Estimated by a model fitted to DFT

Q: What does surrogate HSE06 give for a complex of substitutional Lu on the Hf site and a vanadium interstitial in ferroelectric orthorhombic HfO2 (remark: shallow levels aren't counted)?
A: The (−3/−4) defect level above the top of the valence band is 5.88 eV.

Task: estimate the ML-predicted HSE06 result for a complex of substitutional Fe on the Zr site and substitutional Ga on the Zr site in baddeleyite (ZrO2).
Answer: pairing energy (isolated defects minus complex) for Fe_Zr^+1 + Ga_Zr^-1 -> (Fe_Zr-Ga_Zr)^0 0.47 eV

Task: estimate the ML-HSE06 result for a complex of substitutional Sc on the Si site and substitutional Zn on the Si site in 4H-SiC.
Answer: pairing energy (isolated defects minus complex) for Sc_Si^-1 + Zn_Si^-2 -> (Sc_Si-Zn_Si)^-3 -0.9 eV

Task: estimate the estimated HSE06 result for a complex of substitutional Re on the Al site and substitutional Zr on the Al site in alpha-Al2O3 (R-3c, rhombohedral) (remark: shallow levels aren't counted).
Answer: (+4/+3) defect level above the top of the valence band 0.71 eV

Task: estimate the ML-estimated HSE06 result for a complex of substitutional C on the Ga site and a K interstitial in wurtzite GaN (P6_3mc, hexagonal).
Answer: pairing energy (isolated defects minus complex) for C_Ga^+1 + K_i^+1 -> (C_Ga-K_i)^+2 0.29 eV

Q: What does surrogate HSE06 give for a complex of substitutional Cd on the Hf site and a Zr antisite on the Hf site in HfZrO4 (Pc, monoclinic) (ordered alloy structure)?
A: The pairing energy (isolated defects minus complex) for Cd_Hf^-1 + Zr_Hf^0 -> (Cd_Hf-Zr_Hf)^-1 is 0.09 eV.